Estimated by a model fitted to DFT

- P-6m2 NbN(10-11) on Cmcm BaZnOS(001): ML-estimated r2SCAN+rVV10 (remark: this method failed a lab check: work of separation) work of separation 1.32 J/m²
- VTc(110) on top of AlSb(110): ML-estimated r2SCAN+rVV10 (remark: this method failed a lab check: work of separation) work of separation 2.75 J/m²
- Fm-3m Cu(100) on Pnma Ir3Si4(100): ML-estimated r2SCAN+rVV10 work of separation 3.09 J/m²
- Ti<sub>5</sub>Si<sub>3</sub>(10-10) on top of LiI(110): ML-estimated r2SCAN+rVV10 (remark: this method failed a lab check: work of separation) work of separation 1.05 J/m²
- NbP(101) on top of ThCu<sub>2</sub>P<sub>2</sub>(10-11): ML-estimated r2SCAN+rVV10 (remark: this method failed a lab check: work of separation) work of separation 1.61 J/m²
- Sr<sub>3</sub>SnO(110) on top of CoSi(100): ML-estimated r2SCAN+rVV10 work of separation 1.48 J/m²
- Ce(001) on AlN(11−20) (wurtzite structure): ML-estimated r2SCAN+rVV10 (remark: this method failed its lab check) work of separation 2.17 J/m²
- P42/mnm TaO2(101) on I-42d AgAlS2(103): ML-estimated r2SCAN+rVV10 (remark: this method failed a lab check: work of separation) work of separation 1.33 J/m²
- Ta<sub>2</sub>C(0001) on top of Y<sub>6</sub>WO<sub>12</sub>(11-20): ML-estimated r2SCAN+rVV10 (remark: this method failed a lab check: work of separation) work of separation 1.54 J/m²
- Co<sub>2</sub>Al<sub>9</sub>(001) on top of CuAl(001): ML-estimated r2SCAN+rVV10 work of separation 3.12 J/m²
- Ba(110) on top of SnO<sub>2</sub>(110): ML-estimated r2SCAN+rVV10 (remark: this method failed a lab check: a work of adhesion's change between two substrates) work of separation 2.44 J/m²
- NdHg(111) on top of Ni<sub>3</sub>N(0001): ML-estimated r2SCAN+rVV10 work of separation 3.27 J/m²
- PtP<sub>2</sub>(100) on top of Ba<sub>2</sub>MgWO<sub>6</sub>(100): ML-estimated r2SCAN+rVV10 work of separation 1.59 J/m²
- Sr(111) on Si-ended W5Si3(110) (W5Si3 structure): ML-estimated r2SCAN+rVV10 (remark: this method has passed no lab check, and failed one on pairs that react) work of separation 1.85 J/m²
- P63/mmc Na3As(0001) on P3121 GaPO4(0001): ML-estimated r2SCAN+rVV10 work of separation 2.71 J/m²
- ScGe<sub>2</sub>(010) on top of Mo<sub>3</sub>B<sub>2</sub>(100): ML-estimated r2SCAN+rVV10 work of separation 4.1 J/m²